Q: What does ML-r2SCAN+rVV10 give for ordered Cd₀.₇₅Mg₀.₂₅Te in Amm2, no. 38 (at 300 K)?
A: The % of heat-carrying phonon scattering from 4ph processes is 30.

Task: estimate the ML-DFT-r2SCAN result for NiHfGe in F4̄3m, no. 216 (at 300 K).
Answer: % of heat-carrying phonon scattering from 4ph processes 3.0

Q: What does ML-DFT-r2SCAN give for U₂Sc₃Nd₃I₆O₁₂ in Pc, no. 7 (at 300 K)?
A: The % of heat-carrying phonon scattering from 4ph processes is 12.

Task: estimate the ML-r2SCAN+rVV10 result for ZnYO₂F in P4mm, no. 99 (at 300 K).
Answer: % of heat-carrying phonon scattering from 4ph processes 13

Task: estimate the ML-DFT-r2SCAN result for IrCrBa₂O₆ in I4/m, no. 87 (at 300 K).
Answer: % of heat-carrying phonon scattering from 4ph processes 7

Task: estimate the ML-DFT-r2SCAN result for Ho₄Rb₅Ge₄O₁₆F in I4̄, no. 82 (at 300 K).
Answer: % of heat-carrying phonon scattering from 4ph processes 8

Q: What does ML-DFT-r2SCAN give for MgTlO(PO4) in P21/c (at 300 K)?
A: The % of heat-carrying phonon scattering from 4ph processes is 13.

Q: What does ML-r2SCAN+U give for Sr2Ti3O8 in Cmmm (at 300 K)?
A: The % of heat-carrying phonon scattering from 4ph processes is 17.

Task: estimate the ML-r2SCAN+U result for Mo(SeO4)F in C2/c (at 300 K).
Answer: % of heat-carrying phonon scattering from 4ph processes 19

Q: What does ML-DFT-r2SCAN give for AlNbO₄ (aluminum niobate) in C2/m, no. 12 (at 300 K)?
A: The % of heat-carrying phonon scattering from 4ph processes is 3.8.

Q: What does ML-r2SCAN+rVV10 give for LiNaTe in Pnma, no. 62 (at 300 K)?
A: The % of heat-carrying phonon scattering from 4ph processes is 13.

Task: estimate the ML-DFT-r2SCAN result for SrSeS₂ in Pm, no. 6 (at 300 K).
Answer: % of heat-carrying phonon scattering from 4ph processes 12